{"compound": "MgBeH4", "space_group": "I41/a", "method": "ML-DFT (r2SCAN)", "effective hole mass [mₑ]": 1.11}
{"compound": "CaSb2O4", "space_group": "#14", "method": "ML-r²SCAN+U", "effective hole mass [mₑ]": 2.10}
{"compound": "MgCo2Mn4O12", "space_group": "C2", "method": "ML-r²SCAN+U", "effective hole mass [mₑ]": 5.2}
{"compound": "Dy2Mn3Sb3O14", "space_group": "#12", "method": "ML-r²SCAN+U", "effective hole mass [mₑ]": 4.3}
{"compound": "NiGeF4", "space_group": "#2", "method": "ML-DFT (r2SCAN)", "effective hole mass [mₑ]": 4.3}
{"compound": "Tl2Ba2GeSe5", "space_group": "#140", "method": "ML-r²SCAN+rVV10", "effective hole mass [mₑ]": 0.57}
{"compound": "RbCaAsS4", "space_group": "#11", "method": "ML-r²SCAN+rVV10", "effective hole mass [mₑ]": 1.29}
{"compound": "Rb2ZrMo3O12", "space_group": "#166", "method": "ML-DFT (r2SCAN)", "effective hole mass [mₑ]": 3.4}
{"compound": "Cs6Rb3Pr3As4P2O24", "space_group": "#1", "method": "ML-DFT (r2SCAN)", "effective hole mass [mₑ]": 21.0}
{"compound": "Ca5Ge2N6", "space_group": "#15", "method": "ML-DFT (r2SCAN)", "effective hole mass [mₑ]": 1.71}
{"compound": "ScSnSbO6", "space_group": "P42nm", "method": "ML-DFT (r2SCAN)", "effective hole mass [mₑ]": 1.69}
{"compound": "CuGe3(CrO4)4", "space_group": "#6", "method": "ML-r²SCAN+U", "effective hole mass [mₑ]": 2.86}
{"compound": "Li10H18N2O7Fe", "space_group": "#2", "method": "ML-r²SCAN+rVV10", "effective hole mass [mₑ]": 39}
{"compound": "Li6CaO4", "space_group": "#137", "method": "ML-DFT (r2SCAN)", "effective hole mass [mₑ]": 2.98}
{"compound": "LaYO3", "space_group": "#14", "method": "ML-DFT (r2SCAN)", "effective hole mass [mₑ]": 3.7}
{"compound": "Sr2Ta2O7", "space_group": "#2", "method": "ML-DFT (r2SCAN)", "effective hole mass [mₑ]": 8.7}
{"compound": "ZnBa2O3", "space_group": "#44", "method": "ML-HSE06 with spin-orbit coupling where it matters, averaged at 300 K, over all directions", "avg. mh* at the HSE06 level [mₑ]": 1.48}
{"compound": "K2LiSb3O9", "space_group": "Pn-3", "method": "ML-DFT (r2SCAN)", "effective hole mass [mₑ]": 11.8}
{"compound": "Hf2Zr2GaAg2BO12", "space_group": "#14", "method": "ML-DFT (r2SCAN)", "effective hole mass [mₑ]": 7.0}
{"compound": "C21H21OSn", "space_group": "#11", "method": "ML-r²SCAN+rVV10", "effective hole mass [mₑ]": 4.8}
{"compound": "Al2TiO5", "space_group": "Cmcm", "method": "ML-DFT (r2SCAN)", "effective hole mass [mₑ]": 1.47}
{"compound": "La6H7BrN2O3Pb", "space_group": "#14", "method": "ML-r²SCAN+rVV10", "effective hole mass [mₑ]": 1.55}
{"compound": "CaMg2Se3", "space_group": "#164", "method": "ML-r²SCAN+rVV10", "effective hole mass [mₑ]": 0.81}
{"compound": "Ca5Lu2Cd2Ga4O16", "space_group": "#4", "method": "ML-DFT (r2SCAN)", "effective hole mass [mₑ]": 3.7}